Output of a DFT surrogate for possibly hypothetical materials

InY2N3 [Cmc21], (100) surface, from the bulk band edges
functional: ML-r2SCAN meta-GGA
ionization potential: 3.97 eV

interface of β-(Al$_{0.75}$Ga$_{0.25}$)$_2$O$_3$ with β-AlIn$_{0.25}$Ga$_{0.75}$O$_3$, strained to β-Ga$_2$O$_3$ (001)
functional: an ML model of a dielectric-dependent hybrid + SOC
remark: this method failed a lab check
valence band step from β-AlIn$_{0.25}$Ga$_{0.75}$O$_3$ to β-Al$_{1.5}$Ga$_{0.5}$O$_3$: -0.14 eV

GaNbO$_4$ [C2/m], H interstitial
functional: ML-HSE06 hybrid DFT
remark: further charges may be stable
(0/-1) CTL above the VBM: 4.72 eV

film of Cd$_3$Pd on amorphous Al$_2$O$_3$
functional: ML-r2SCAN meta-GGA
remark: a learned potential made the glass; this method failed a lab check
effective gate work function φ$_m$,eff: 3.94 eV